ML-DFT (r2SCAN) gives MgSc6ZnCu3Ag (Cmm2) a reflectance (633 nm) of 47.0 %.